Estimated by a model fitted to DFT

Crystal	Space group	System	Method	Remark	Result
wurtzite GaN	-	complex of Sc at a site normally held by Ga and As at a site normally held by Ga at nearest-neighbour separation	ML-predicted HSE06	shallow levels aren't counted	distance of the +2/0 level below the conduction band 0.74 eV
cubic diamond (C)	-	P on C's site next to interstitial Cu	estimated HSE06	shallow levels aren't counted	transition level below conduction band (+1/0) 2.53 eV
2H-MoS2	P63/mmc	Ga_Mo substitutional defect paired with one Nb atom in place of a host Mo atom at nearest-neighbour distance	ML-estimated HSE06	shallow levels aren't counted	-1/-2 thermodynamic level below the CBM 0.79 eV
B4 ZnO	-	nearest-neighbour configuration of N substituting for O and one Te atom in place of a host O atom	estimated HSE06	shallow levels aren't counted	depth of the +2/+1 level below the CBM 2.05 eV
monoclinic ZrO2	-	Y substituting for Zr paired with As at a site normally held by O at nearest-neighbour distance	surrogate HSE06	shallow levels aren't counted	distance of the +4/+2 level below the conduction band 3.18 eV
wurtzite AlN	P63mc	1NN complex of Si on the N sublattice with a single N vacancy	ML-predicted HSE06	shallow levels aren't counted	CBM-referenced depth of ε(0/-1) 1.08 eV
crystalline InGaZnO4, with Ga and Zn ordered in rows	-	complex of P substituting for In and Sn substituting for Zn	ML-estimated HSE06	shallow levels aren't counted	CBM-referenced depth of ε(+4/+2) 0.83 eV
quartz (SiO2)	P3221	Mg occupying one Si site with the O_i defect as its nearest neighbour	ML-HSE06	shallow levels aren't counted	CBM-referenced depth of ε(+1/0) 6.41 eV
theta-Al2O3	-	single Al vacancy immediately neighbouring Na at a site normally held by Al	ML-estimated HSE06	shallow levels aren't counted	CBM-referenced depth of ε(+2/+1) 6.53 eV
bromellite (BeO)	-	phosphorus replacing beryllium next to vanadium at an interstitial site	ML-estimated HSE06	shallow levels aren't counted	(0/-) CTL below the CBM 2.48 eV
3C-CSi	-	defect pair of the Be interstitial and the vanadium interstitial	ML-estimated hybrid DFT (HSE06)	shallow levels aren't counted	transition level below conduction band (+4/+3) 1.99 eV
m-HfO2	-	extra, interstitial nitrogen atom beside tin at a hafnium site	estimated HSE06	shallow levels aren't counted	distance of the +3/+2 level below the conduction band 4.5 eV
orthorhombic Si2N2O	-	potassium atom at an interstitial site next to a potassium atom at an interstitial site	ML-estimated HSE06	shallow levels aren't counted	+2/0 transition level relative to the CBM (downward) 2.39 eV
hafnon (HfSiO4)	-	B_Si substitution next to Fe replacing a Hf atom	ML-estimated HSE06	shallow levels aren't counted	transition level below conduction band (0/-1) 5.78 eV